{"formula": "GaNi3Li2", "sg": "R-3m", "case": "(10-11) facet", "xc": "ML-r²SCAN", "surface energy γ [J/m^2]": 1.42}